formula & symmetry & system & method & remark & result \\
\hline
Cu2SrIn & Fm-3m & - & ML-r2SCAN & - & ε$_{2}$ at 1 eV excluding the intraband (Drude) term 19 \\
Hf$_{3}$TaNi$_{2}$ & P4/mmm, #123 & - & ML-r2SCAN & - & mass per unit volume 14 g/cc \\
Ba$_{3}$Mn$_{2}$WO$_{9}$ & P$\bar{3}$m1, #164 & - & ML-r²SCAN+U & probably metallic, and in good metals electrons carry most of the heat & lower limit of lattice thermal conductivity 1.3 W/(m K) \\
cobalt(III) bromide & Pnma, #62 & - & ML-r²SCAN+U & - & energy of the lowest non-ferromagnetic order relative to the ferromagnetic state -9 meV per magnetic atom \\
BaSrRuH$_{6}$ & F$\bar{4}$3m, #216 & - & ML-r2SCAN & - & polaron effective mass m*$_{p}$ (electron) 1.5 m_0 \\
WNi$_{2}$Cu & P4/mmm, #123 & - & ML-r2SCAN & - & absorptive part ε$_{2}$ of the interband dielectric function averaged from 800 to 2500 nm 47 \\
BaSnSb2S6 & P21/c & neutral Sb vacancy & ML-r²SCAN+rVV10 & - & total magnetic moment change ΔM upon vacancy formation 0.94 μB \\
zinc pyrovanadate & P2$_{1}$/c, #14 & (100) facet, from the bulk band edges & ML-r²SCAN+U & - & conduction band minimum below the vacuum level 5.2 eV \\